Machine-learning estimates, not calculations

monoclinic HfO2, nearest-neighbor pair of a Li atom at an interstitial site and interstitial Co / ML-HSE06 / neutral-state association energy 0.87 eV
wurtzite GaN, interstitial cobalt next to interstitial lithium / estimated HSE06 / binding energy (positive if they attract) (Fermi level at the conduction band's bottom) -0.18 eV
α-Al2O3 (space group R-3c), interstitial Na atom with Be on the Al sublattice as its nearest neighbour / surrogate HSE06 / binding energy (positive if they attract) (Be_Al(+1) + Na_i(+1) → Be_Al–Na_i(+2)) 0.22 eV